# Estimates from a network trained on simulations for real and hypothetical materials (not calculations)

Calculations on Pt2Ga3 on InP(001) with ML-r2SCAN with HSE06 band edges (remark: this method failed a lab check) yield a barrier height ΦBn of 0.42 eV.
With ML-r2SCAN with HSE06 band edges, we obtain for a PdSn3 contact to Si (001) (remark: this method failed a lab check) a barrier height ΦBn of 0.61 eV.
Calculations on a NbIr3 contact to InP (110) with ML-r2SCAN with HSE06 band edges (remark: this method failed a lab check) yield a barrier height ΦBn of 0.33 eV.
With ML-r2SCAN with HSE06 band edges, we obtain for a NbO contact to ZnO (10-10) (remark: this method failed a lab check) a barrier height ΦBn of -0.04 eV.
Calculations on BaGe6 on 4H-SiC(000-1) with ML-r2SCAN with HSE06 band edges (remark: this method failed a lab check) yield a barrier height ΦBn of 2.24 eV.
With ML-r2SCAN with HSE06 band edges, we obtain for a MnCoSi contact to AlGaN2 (10-10) (remark: this method failed a lab check) a barrier height ΦBn of 1.82 eV.
With ML-r2SCAN with HSE06 band edges, we obtain for a BaSi contact to SiGe (001) (remark: this method failed a lab check) a barrier height ΦBn of 0.59 eV.
With ML-r2SCAN with HSE06 band edges, we obtain for a MgGa2 contact to Si (001), with interfacial W (remark: this method failed a lab check) a barrier height ΦBn of 0.38 eV.
Calculations on a MoIr contact to SiGe (110) with ML-r2SCAN with HSE06 band edges (remark: this method failed a lab check) yield a barrier height ΦBn of 0.72 eV.
Calculations on a NbPt2 contact to Ge (111) with ML-r2SCAN with HSE06 band edges (remark: this method failed a lab check) yield a barrier height ΦBn of 0.66 eV.
Calculations on an Y3Au2 contact to ZnO (0001) with ML-r2SCAN with HSE06 band edges (remark: this method failed a lab check) yield a barrier height ΦBn of -0.34 eV.
With ML-r2SCAN with HSE06 band edges, we obtain for a Ni2Si contact to AlN (10-10) (remark: this method failed a lab check) a barrier height ΦBn of 2.71 eV.